Crystal & Theory & Remark & Work of separation [J/m²] \\
\hline
Pb(001) on ZrO2-ended BaZrO3(001) (cubic perovskite structure) & ML-r2SCAN+rVV10 & this method failed a lab check & 0.50 \\
film of Au(111) on TiSi-ended Ti$_{5}$Si$_{3}$(0001) & ML-r2SCAN+rVV10 & this method failed a lab check & 2.93 \\
film of Tl(0001) on La$_{2}$O$_{3}$(0001) & ML-r2SCAN+rVV10 & this method failed a lab check & 0.48 \\
film of Pd(111) on Ca-ended CaTiO$_{3}$(010) & ML-r2SCAN+rVV10 & this method failed a lab check & 1.15 \\
film of CoAl(110) on TiN(001) & ML-r2SCAN+rVV10 & this method failed a lab check & 2.13 \\
film of Mg(0001) on B-ended HfB$_{2}$(0001) & ML-r2SCAN+rVV10 & this method failed a lab check & 3.74 \\
film of Cu$_{3}$Au(111) on Sn-ended Ti$_{2}$SnC(0001) & ML-r2SCAN+rVV10 & this method failed a lab check & 2.24 \\
Mg(0001) on TiO2(110) (rutile structure) & ML-r2SCAN+rVV10 & this method failed a lab check & 2.04 \\
film of Zn(0001) on Ni$_{2}$Si(210) & ML-r2SCAN+rVV10 & this method failed a lab check & 2.22 \\
film of W(110) on KCl(110) & ML-r2SCAN+rVV10 & this method failed a lab check & 0.54 \\
film of Fe(110) on PtSi(011) & ML-r2SCAN+rVV10 & this method failed a lab check & 3.49 \\
film of Os(0001) on IrO$_{2}$(101) & ML-r2SCAN+rVV10 & this method failed a lab check & 3.30 \\
film of Al(001) on ZnWO$_{4}$(010) & ML-r2SCAN+rVV10 & this method failed a lab check & 0.95 \\
Pt(001) on MoN(10−11) (δ-MoN structure) & ML-r2SCAN+rVV10 & this method failed a lab check & 4.01 \\
film of NiAl(110) on TaB(101) & ML-r2SCAN+rVV10 & this method failed a lab check & 3.60 \\
film of CuPd(110) on TiAl-ended Ti$_{3}$AlC(001) & ML-r2SCAN+rVV10 & this method failed a lab check & 3.77 \\
In(101) on B-ended ScB2(11−21) (aluminium diboride structure) & ML-r2SCAN+rVV10 & this method failed a lab check & 1.95 \\
film of Fe(110) on Ni$_{2}$B(112) & ML-r2SCAN+rVV10 & this method failed a lab check & 4.55 \\
film of La(111) on LaGaO$_{3}$(120) & ML-r2SCAN+rVV10 & this method failed a lab check & 2.27 \\
film of TiN(001) on HfSiO$_{4}$(101) & ML-r2SCAN+rVV10 & this method failed a lab check & 1.28 \\
film of Cd(0001) on CaF$_{2}$(110) & ML-r2SCAN+rVV10 & this method failed a lab check & 0.41 \\
CuZn(110) on Ca-ended CaSnO3(010) (orthorhombic perovskite structure) & ML-r2SCAN+rVV10 & this method failed a lab check & 0.89 \\
film of CuAu(101) on Ti-ended CaTiO$_{3}$(010) & ML-r2SCAN+rVV10 & this method failed a lab check & 0.99 \\
film of Pb(111) on NbB(010) & ML-r2SCAN+rVV10 & this method failed a lab check & 2.60 \\
Al(111) on Ti-ended Ti5Si3(0001) (Mn5Si3 structure) & ML-r2SCAN+rVV10 & this method failed a lab check & 2.75 \\
film of Sb(0001) on La-ended La$_{2}$SiO$_{5}$(010) & ML-r2SCAN+rVV10 & this method failed a lab check & 0.36 \\
film of Ag(111) on B-ended NbB$_{2}$(0001) & ML-r2SCAN+rVV10 & this method failed a lab check & 2.39 \\
film of Rh(111) on Pd$_{2}$Si(11$\bar{2}$1) & ML-r2SCAN+rVV10 & this method failed a lab check & 4.00 \\
film of Li(110) on BaO(001) & ML-r2SCAN+rVV10 & this method failed a lab check & 0.70 \\
film of Ti(0001) on Ta$_{2}$Si(112) & ML-r2SCAN+rVV10 & this method failed a lab check & 4.48 \\
film of Ag(001) on Li$_{3}$PO$_{4}$(010) & ML-r2SCAN+rVV10 & this method failed a lab check & 0.50 \\
film of Au(001) on ZnF$_{2}$(100) & ML-r2SCAN+rVV10 & this method failed a lab check & 0.39 \\